Estimates for ideal, clean interfaces

Crystal & Method & Work of separation (WoS) [J/m²] \\
\hline
I-4 InPS4(100) on P212121 BaGeO3(001) & ML-r2SCAN+rVV10 & 0.31 \\